Estimated by a model fitted to DFT

| compound | symmetry | system | theory | remark | result |
|---|---|---|---|---|---|
| monoclinic HfO2 | - | Nb_Hf-Cu_i pair | ML-HSE06 | shallow levels aren't counted | +3/+2 thermodynamic level (from VBM) 2.08 eV |
| BN | F-43m | Zn occupying one B site as a nearest neighbour of an interstitial C atom | estimated HSE06 | shallow levels aren't counted | -1/-2 ionization level above the VBM 4.99 eV |
| HfZrO4 | Pc | nearest-neighbour pair of Ba substituting for Zr and one S atom in place of a host O atom, an ordered alloy | ML-HSE06 | shallow levels aren't counted | transition level above valence band (+4/+2) 1.74 eV |
| theta-Al2O3 | C2/m | single As atom replacing Al in the first coordination shell of the Al monovacancy | estimated HSE06 | shallow levels aren't counted | (+2/+1) level measured from the valence band maximum 0.16 eV |
| 4H-SiC | - | Pd_Si-Cl_i pair | surrogate HSE06 | shallow levels aren't counted | energy of the 0/-1 transition above the valence band top 1.82 eV |
| quartz (SiO2) | P3221 | single N interstitial in the first coordination shell of one Sc atom in place of a host Si atom | surrogate HSE06 | shallow levels aren't counted | ε(0/-1) referenced to the valence band edge 4.01 eV |
| α-CaF2 | - | vacancy left by a missing Ca atom immediately neighbouring P occupying one F site | ML-HSE06 | shallow levels aren't counted | transition level above valence band (0/-1) 4.89 eV |
| orthorhombic Si2N2O | - | F occupying one O site with a single Na interstitial as its nearest neighbour | ML-HSE06 | shallow levels aren't counted | ε(+2/0) referenced to the valence band edge 2.74 eV |
| wurtzite AlN | P63mc | Y substituting for Al with As substituting for N as its nearest neighbour | ML-predicted HSE06 | shallow levels aren't counted | (+2/+1) level measured from the valence band maximum 1.02 eV |
| zinc-blende GaP | - | tantalum replacing a gallium atom next to zinc in place of one gallium atom | ML-estimated HSE06 | shallow levels aren't counted | transition level above valence band (0/-1) 1.65 eV |
| bixbyite Sc2O3 | - | F_O-Fe_i complex | ML-HSE06 | shallow levels aren't counted | transition level above valence band (+3/+2) 2.19 eV |
| ZB GaAs | - | nearest-neighbor pair of a sodium interstitial and bromine in place of one arsenic atom | surrogate HSE06 | shallow levels aren't counted | ε(+1/-1) − E_V 1.33 eV |
| hafnon, HfSiO4 | - | one N atom in an interstitial position with an interstitial Cu atom as its nearest neighbour | estimated HSE06 | shallow levels aren't counted | transition level above valence band (+2/+1) 2.05 eV |
| rutile TiO2 | - | P on O's site next to Te on O's site | ML-estimated HSE06 | shallow levels aren't counted | transition level above valence band (+3/+1) 2.09 eV |
| monoclinic ZrO2 | - | nearest-neighbor pair of tantalum on the zirconium site and strontium in place of one zirconium atom | ML-predicted HSE06 | shallow levels aren't counted | energy of the +1/-1 transition above the valence band top 1.09 eV |
| cubic BAs | F-43m | Zn substituting for B paired with interstitial Cl | surrogate HSE06 | shallow levels aren't counted | transition level above valence band (0/-1) 1.41 eV |
| InGaZnO4 | P2/m | one Ba atom in place of a host In atom paired with one H atom in an interstitial position at nearest-neighbour distance, an ordered alloy | ML-estimated HSE06 | shallow levels aren't counted | +1/0 level, VBM-referenced 0.47 eV |
| germanium | - | nearest-neighbor pair of an extra, interstitial Ni atom and Be replacing a Ge atom | surrogate HSE06 | shallow levels aren't counted | transition level for 0/-1 relative to the VBM 0.02 eV |
| beta-Ga2O3 | C2/m | nearest-neighbor pair of a Lu atom occupying a Ga site and Be in place of one Ga atom | ML-predicted HSE06 | shallow levels aren't counted | transition level above valence band (0/-1) 1.23 eV |
| β-trisilicon tetranitride | - | complex of a vanadium interstitial defect and Zr incorporated on the Si sublattice | estimated hybrid DFT (HSE06) | shallow levels aren't counted | charge-state transition level (-/2-) referenced to the VBM 5.24 eV |
| silicon | - | Au on Si's site next to interstitial Ni | ML-predicted HSE06 | shallow levels aren't counted | +1/0 thermodynamic level (from VBM) 0.2 eV |
| α-GaN | - | one Ag atom in place of a host Ga atom paired with Ba occupying one Ga site at nearest-neighbour distance | ML-predicted HSE06 | shallow levels aren't counted | transition level above valence band (+1/0) 0.62 eV |
| alpha-quartz GeO2 | P3121 | interstitial C paired with a single P atom replacing Ge at nearest-neighbour distance | ML-estimated HSE06 | shallow levels aren't counted | +1/0 ionization level above the VBM 4.19 eV |
| rutile SnO2 | P42/mnm | Mg_Sn-V_Sn pair | surrogate HSE06 | shallow levels aren't counted | -1/-2 ionization level above the VBM 1.79 eV |
| wurtzite BeO | P63mc | Se_O substitutional defect directly beside W on the Be sublattice | ML-HSE06 | shallow levels aren't counted | transition level above valence band (-2/-3) 9.05 eV |
| wurtzite ZnO | P63mc | Cu-on-Zn substitution with the Fe-on-Zn substitution as its nearest neighbour | ML-HSE06 | shallow levels aren't counted | transition level above valence band (+1/0) 1.79 eV |
| diamond (C) | - | Cl_C substitutional defect and the Cl interstitial side by side | estimated HSE06 | shallow levels aren't counted | transition level above valence band (-1/-2) 4.9 eV |
| hexagonal La2O3 | - | Nb in place of one La atom beside Li substituting for La | estimated HSE06 | shallow levels aren't counted | -1/-2 level relative to the VBM 4.12 eV |
| zinc-blende CdTe | F-43m | strontium substituting for cadmium next to a vacant cadmium site | ML-predicted HSE06 | shallow levels aren't counted | transition level above valence band (0/-2) 0.65 eV |
| rock-salt MgO | - | nearest-neighbor pair of Na in place of one Mg atom and C replacing a Mg atom | estimated HSE06 | shallow levels aren't counted | transition level above valence band (+1/-1) 4.62 eV |